ML-r2SCAN+rVV10 with HSE06 band edges gives the ZrSiS/1L-MoSSe (Se side down) junction (remark: this method failed a lab check) an electron barrier of 1.2 eV.